β-Al0.25Ga1.75O3/β-Al0.75In0.5Ga0.75O3 on β-Al0.75In0.25GaO3(010) by an ML model of a dielectric-dependent hybrid+SOC (remark: this method failed a lab check) => conduction band offset Ec(β-Al0.75In0.5Ga0.75O3) − Ec(β-Al0.25Ga1.75O3) -0.29 eV
TiTe2/monolayer SnS junction by ML-r2SCAN+rVV10 => unrelaxed work of adhesion 0.33 J m-2
CuCoGeS4 [C2/c] by ML-r2SCAN => electron effective mass m* 0.81 m₀
orthorhombic Cd2TeSe [Pmc21], (001) surface, from the bulk band edges by ML-r2SCAN+rVV10 => ionization energy 5.60 eV
Ti3Ni2Ir [Cmmm] by ML-r2SCAN => intraband plasma frequency 3.70 eV
orthorhombic Pd3Ge [Pnma], (001) surface by ML-RPBE => adsorption energy of CH3 calculated with the RPBE functional 0.99 eV
Cu2ZnGeTeS3 [Cmc21] by ML-HSE06 => predicted bandgap energy 1.21 eV
tetragonal Bi2ZnZr4 [I4/mcm], neutral missing bismuth atom, Bi-rich by ML-r2SCAN => formation energy 3.62 eV
tetragonal ZnMgHg2Se4 [P-42m] by ML-HSE06 => predicted bandgap energy 1.25 eV
a-Ge50Si25S25 by ML-r2SCAN (remark: a learned potential made the glass) => static dielectric constant ε0 16.2
orthorhombic BaCs2F4 [P212121] by ML-r2SCAN => hole effective mass mh* 9.5 m₀
a-(Al2O3)0.342(Sc2O3)0.239(SiO2)0.291(La2O3)0.128 by ML-r2SCAN (remark: a learned potential made the glass) => E_form -3.36 eV per atom
Co75Y25 metallic glass by ML-r2SCAN (remark: a learned potential made the glass) => density ρ 7.06 g cm⁻³
orthorhombic ZnZrSi [Pnma], (011) surface by ML-r2SCAN => vacuum work function 4.26 eV
phosphorus in palladium at 450 K by ML-r2SCAN => ΔG_seg (bulk → GB) -1.34 eV
hexagonal Au2Ag3La3 [P-62m], (30-32) surface by ML-r2SCAN => γ_surf 0.88 J m-2